# Surrogate-model predictions for materials that may not exist

monoclinic Bi2Sr2O7 [C2/m]; ML-r²SCAN (remark: without LO-TO splitting); highest phonon wavenumber at q = 0 (without LO–TO splitting): 689 1/cm
cubic Cs2KCrO6 [Fm-3m]; ML-r2SCAN+U (remark: without LO-TO splitting); highest phonon wavenumber at q = 0 (without LO–TO splitting): 929 1/cm
orthorhombic Mn3Cu5 [Cmmm]; ML-r²SCAN (remark: without LO-TO splitting); highest phonon wavenumber at q = 0 (without LO–TO splitting): 254 1/cm
triclinic Sr4In2Te2S5 [P-1]; ML-r2SCAN+rVV10 (remark: without LO-TO splitting); highest phonon wavenumber at q = 0 (without LO–TO splitting): 336 1/cm
monoclinic Cu2BeSiSe2Te2 [C2]; ML-r2SCAN+rVV10 (remark: without LO-TO splitting); highest phonon wavenumber at q = 0 (without LO–TO splitting): 492 1/cm
monoclinic Ba2Ta6O15(SeO3)2 [C2/m]; ML-r²SCAN (remark: without LO-TO splitting); highest phonon wavenumber at q = 0 (without LO–TO splitting): 994 1/cm
tetragonal GdCu4Ag3O8 [P4/nmm]; ML-r2SCANh (remark: without LO-TO splitting); highest phonon wavenumber at q = 0 (without LO–TO splitting): 659 1/cm
Na2Mn(PO4)F [P21/c]; ML-r2SCAN+U (remark: without LO-TO splitting); highest phonon wavenumber at q = 0 (without LO–TO splitting): 1119 1/cm
monoclinic Rb2CaUS4 [P2_1]; ML-r2SCAN+rVV10 (remark: without LO-TO splitting); highest phonon wavenumber at q = 0 (without LO–TO splitting): 316 1/cm
orthorhombic carbon monoxide (CO) [Pca2_1]; ML-r2SCAN+rVV10 (remark: without LO-TO splitting); highest phonon wavenumber at q = 0 (without LO–TO splitting): 1993 1/cm
C-type thulium oxide; ML-r2SCANh (remark: without LO-TO splitting); highest phonon wavenumber at q = 0 (without LO–TO splitting): 618 1/cm
Ag3Ru2Sb(SO4)6 [R-3m]; ML-r2SCAN+U (remark: without LO-TO splitting); highest phonon wavenumber at q = 0 (without LO–TO splitting): 1247 1/cm
tetragonal BaCo2Ge2 [I4/mmm]; ML-r²SCAN (remark: without LO-TO splitting); highest phonon wavenumber at q = 0 (without LO–TO splitting): 272 1/cm
orthorhombic Y2Hf3Mg3CrIr6Pt3 [Pmmn]; ML-r²SCAN (remark: without LO-TO splitting); highest phonon wavenumber at q = 0 (without LO–TO splitting): 307 1/cm
Sr7GaSn2Pd4 [Pmm2]; ML-r²SCAN (remark: without LO-TO splitting); highest phonon wavenumber at q = 0 (without LO–TO splitting): 187 1/cm
monoclinic K3YPu2Se6 [C2/m]; ML-r2SCAN+rVV10 (remark: without LO-TO splitting); highest phonon wavenumber at q = 0 (without LO–TO splitting): 190 1/cm
orthorhombic lanthanum oxyorthosilicate (La2SiO5) [Cmc2_1]; ML-r²SCAN (remark: without LO-TO splitting); highest phonon wavenumber at q = 0 (without LO–TO splitting): 979 1/cm
monoclinic Ba2Ti6O13 [C2/m]; ML-r2SCAN+U (remark: without LO-TO splitting); highest phonon wavenumber at q = 0 (without LO–TO splitting): 826 1/cm
GaAsO4 [C2221]; ML-r²SCAN (remark: without LO-TO splitting); highest phonon wavenumber at q = 0 (without LO–TO splitting): 969 1/cm
triclinic Ta2CdSiTeSe3 [P-1]; ML-r2SCAN+rVV10 (remark: without LO-TO splitting); highest phonon wavenumber at q = 0 (without LO–TO splitting): 417 1/cm
monoclinic cesium oxalate (Cs2C2O4) [P2_1/c]; ML-r²SCAN (remark: without LO-TO splitting); highest phonon wavenumber at q = 0 (without LO–TO splitting): 1639 1/cm
Li3MgAl3Cu2F18 [P4212]; ML-r²SCAN (remark: without LO-TO splitting); highest phonon wavenumber at q = 0 (without LO–TO splitting): 699 1/cm
orthorhombic DyTi17CrS19 [Pnma]; ML-r²SCAN (remark: without LO-TO splitting); highest phonon wavenumber at q = 0 (without LO–TO splitting): 413 1/cm
Zr3O3N2 [Cmc21]; ML-r²SCAN (remark: without LO-TO splitting); highest phonon wavenumber at q = 0 (without LO–TO splitting): 779 1/cm
monoclinic Mo3GaSi5 [C2]; ML-r²SCAN (remark: without LO-TO splitting); highest phonon wavenumber at q = 0 (without LO–TO splitting): 435 1/cm
monoclinic AsSe2 [C2]; ML-r2SCANh (remark: without LO-TO splitting); highest phonon wavenumber at q = 0 (without LO–TO splitting): 292 1/cm
La3InO6 [Cmc21]; ML-r²SCAN (remark: without LO-TO splitting); highest phonon wavenumber at q = 0 (without LO–TO splitting): 574 1/cm
monoclinic nickel tellurite (NiTeO3) [P2_1/m]; ML-HSE (remark: without LO-TO splitting); highest phonon wavenumber at q = 0 (without LO–TO splitting): 766 1/cm
orthorhombic LiRhO2 [Pna2_1]; ML-r²SCAN (remark: without LO-TO splitting); highest phonon wavenumber at q = 0 (without LO–TO splitting): 628 1/cm
Pd5B4 [P63/mmc]; ML-r²SCAN (remark: without LO-TO splitting); highest phonon wavenumber at q = 0 (without LO–TO splitting): 679 1/cm
tetragonal NbNi12Sb3 [P4/mmm]; ML-r²SCAN (remark: without LO-TO splitting); highest phonon wavenumber at q = 0 (without LO–TO splitting): 294 1/cm
monoclinic KCo(SeO4)F·2H2O [P2_1/m]; ML-r2SCAN+U (remark: without LO-TO splitting); highest phonon wavenumber at q = 0 (without LO–TO splitting): 3774 1/cm